compound	symmetry	system	functional	remark	result
glassy Te0.48In0.32Sb0.13Se0.07	-	-	ML-r2SCAN+rVV10	a learned potential made the glass	density 5.79 g/cm³
face-centered cubic palladium	-	dilute Cu impurity	ML-r²SCAN	-	heat of solution from its element -0.19 eV
β-AlInxGa1−xO3 (x = 0.5)/β-AlGaO3 heterojunction grown on β-Al0.25Ga1.75O3(−201)	-	-	an ML model of a dielectric-dependent hybrid + spin-orbit coupling	this method failed a lab check	electron barrier from the first layer into the second 0.60 eV
ScSr2BTe5	P-1	-	ML-r2SCAN+rVV10	-	mean electron mass 0.84 electron masses
glassy Si-C (31 at.% C, balance Si, 2.637 g/cc)	-	-	ML-r²SCAN	a learned potential made the glass	static dielectric constant 17.3
RhCr3AlO12	P32	-	ML-r2SCAN+U	-	bulk modulus 34.5 GPa
(112)-oriented ScCo3 surface	I4/mmm	-	ML-r²SCAN	-	adsorption energy of CO by r2SCAN -2.37 eV
(001)-oriented MoScBaRbO6 surface	P42/mmc	-	ML-r²SCAN	-	ionization potential 4.05 eV